# Neural-network predictions for known or invented materials (not calculations)

With ML-r2SCAN, we obtain for AgSeO3 (#14) a sum of IR intensities of 2187 km/mol.
Calculations on Ra4Sr3Cu2Si2O12 (#136) with ML-r2SCAN yield a sum of IR intensities of 13376 km/mol.
Calculations on Bi2Te2O (#160) with ML-r2SCAN+rVV10 and r2SCAN yield a sum of IR intensities of 5243 km/mol.
Calculations on GdSeF (#187) with ML-r2SCAN yield a sum of IR intensities of 1093 km/mol.
Calculations on AgF3 (R-3) with ML-PBEsol+U yield a sum of IR intensities of 912 km/mol.
Calculations on TlVF6 (#148) with ML-r2SCAN+U and HSE06 yield a sum of IR intensities of 3127 km/mol.
With ML-r2SCAN+rVV10 and r2SCAN, we obtain for SrGeSe2 (#26) a sum of IR intensities of 1146 km/mol.
With ML-r2SCAN+rVV10 and r2SCAN, we obtain for SrBaTe2 (#166) a sum of IR intensities of 610 km/mol.
Calculations on Si5O4N4 (#29) with ML-r2SCAN yield a sum of IR intensities of 14464 km/mol.
With ML-r2SCAN, we obtain for Li6HfSnF9 (#8) a sum of IR intensities of 5893 km/mol.
Calculations on Ca3Sc4CuAg3Se11 (#160) with ML-r2SCAN yield a sum of IR intensities of 6512 km/mol.
Calculations on CaCu4O8 (#2) with ML-r2SCAN+U and HSE06 yield a sum of IR intensities of 5872 km/mol.